These calculated values have been blurred a little, so none is exact

| Crystal | Symmetry | System | Theory | Remark | Result |
|---|---|---|---|---|---|
| HfZrO4 | Pc | La on Zr's site next to W on Hf's site, an ordered alloy | approximate DFT-HSE06 | some electrons of La_Zr–W_Hf(-4) may be the host's own | transition level above valence band (-3/-4) 4.92 eV |
| beta-Si3N4 | P63/m | Hf on Si's site next to a vacancy of N | approximate DFT-HSE06 | - | transition level above valence band (+3/+1) 0.27 eV |
| sinoite (Si2N2O) | - | F_O–F_O | approximate DFT-HSE06 | - | transition level above valence band (0/-2) 3.98 eV |
| monoclinic HfO2 | P21/c | Ca_Hf–Ti_Hf | approximate DFT-HSE06 | the host may rearrange around Ca_Hf–Ti_Hf(0) | transition level above valence band (0/-2) 1.49 eV |